Machine-learning estimates, not calculations

formula & theory & remark & interface separation energy [J m⁻²] \\
\hline
P6/mmm AlB2(10-11) on Fm-3m VH2(111) & ML-predicted r²SCAN+rVV10 & - & 2.3 \\
FePt(101) [P4/mmm] with an Ir(110) [Fm$\bar{3}$m] overlayer & ML-predicted r²SCAN+rVV10 & - & 4.1 \\
ScCl$_{3}$(0001) [R$\bar{3}$] with an YGa$_{2}$(10$\bar{1}$1) [P6/mmm] overlayer & ML-predicted r²SCAN+rVV10 & this method failed a lab check: work of separation & 0.3 \\
K$_{2}$Te(110) [Fm$\bar{3}$m] with a Mo$_{3}$B$_{2}$(100) [P4/mbm] overlayer & ML-predicted r²SCAN+rVV10 & this method failed a lab check: work of separation & 1.2 \\
AlN(0001)B [P6$_{3}$mc] with a Mg(10$\bar{1}$0) [P6$_{3}$/mmc] overlayer & ML-predicted r²SCAN+rVV10 & this method failed a lab check: work of separation & 2.2 \\
Fm-3m Rb2S(110) on F-43m NdPdBi(110) & ML-predicted r²SCAN+rVV10 & - & 0.7 \\
P42/mnm CrO2(110) on Pbcn FeAl3Si2(001) & ML-predicted r²SCAN+rVV10 & - & 3.4 \\
Zr$_{5}$Te$_{6}$(11$\bar{2}$0) [P$\bar{3}$m1] with a W(110) [Im$\bar{3}$m] overlayer & ML-predicted r²SCAN+rVV10 & - & 3 \\
I41/amd BaCu2O2(001) on P4/nmm Ba2OTe(001) & ML-predicted r²SCAN+rVV10 & - & 0.8 \\
Mg$_{2}$Si(110) [Fm$\bar{3}$m] with an Ag$_{2}$MoO$_{4}$(110) [Fd$\bar{3}$m] overlayer & ML-predicted r²SCAN+rVV10 & - & 1.7 \\
Sb$_{2}$Te$_{2}$Se(0001) [R$\bar{3}$m] with a Nb$_{3}$Te$_{4}$(10$\bar{1}$0) [P6$_{3}$/m] overlayer & ML-predicted r²SCAN+rVV10 & this method failed a lab check: work of separation & 0.7 \\
P4/mmm CuAu(101) on P21/m V2O5(001) & ML-predicted r²SCAN+rVV10 & this method failed a lab check: work of separation & 0.7 \\
Ni$_{3}$Sn$_{4}$(001) [C2/m] with an YGe$_{3}$(001) [Cmcm] overlayer & ML-predicted r²SCAN+rVV10 & - & 1.8 \\
Pt$_{2}$B(0001) [P6$_{3}$/mmc] with a V$_{3}$Sb(110) [Pm$\bar{3}$n] overlayer & ML-predicted r²SCAN+rVV10 & - & 5.1 \\
ZnV$_{2}$O$_{6}$(001) [C2/m] with a BiVO$_{4}$(110) [C2/c] overlayer & ML-predicted r²SCAN+rVV10 & - & 0.9 \\
ZnAl$_{2}$Te$_{4}$(100) [I$\bar{4}$] with a TbTe(100) [Fm$\bar{3}$m] overlayer & ML-predicted r²SCAN+rVV10 & this method failed a lab check: work of separation & 0.5 \\
Ba$_{2}$PCl(01$\bar{1}$2) [R$\bar{3}$m] with a Sr$_{4}$P$_{2}$O(101) [I4/mmm] overlayer & ML-predicted r²SCAN+rVV10 & - & 1 \\
KErTe$_{2}$(10$\bar{1}$4) [R$\bar{3}$m] with a TiC(100) [Fm$\bar{3}$m] overlayer & ML-predicted r²SCAN+rVV10 & this method failed a lab check: work of separation & 0.7 \\
CaSe(100) [Fm$\bar{3}$m] with a Cu$_{6}$Sn$_{5}$(110) [C2/c] overlayer & ML-predicted r²SCAN+rVV10 & this method failed a lab check: work of separation & 0.7 \\
Pd$_{2}$Si(11$\bar{2}$1) [P$\bar{6}$2m] with a MoO$_{2}$(10$\bar{1}$) [P2$_{1}$/c] overlayer & ML-predicted r²SCAN+rVV10 & - & 1.6 \\
TaP(103) [I4$_{1}$md] with an Y$_{2}$BiO$_{2}$(103) [I4/mmm] overlayer & ML-predicted r²SCAN+rVV10 & - & 1.2 \\
I4/m Ti5Te4(110) on Cmc21 Mg2PN3(100) & ML-predicted r²SCAN+rVV10 & this method failed a lab check: work of separation & 1 \\
HfO$_{2}$(010) [Pbca] with a BaAgSb(10$\bar{1}$0) [P6$_{3}$/mmc] overlayer & ML-predicted r²SCAN+rVV10 & - & 0.9 \\
ScPtSb(100) [F$\bar{4}$3m] with a BaMoO$_{3}$(100) [Pm$\bar{3}$m] overlayer & ML-predicted r²SCAN+rVV10 & this method failed a lab check: work of separation & 1.3 \\